According to ML-r2SCAN with HSE06's shift, boron calcium aluminum oxynitride glass (B0.59Ca0.37Al0.04O0.526N0.526) (remark: a learned potential made the glass; this method failed a lab check) has an estimated Tauc gap of 4.62 eV.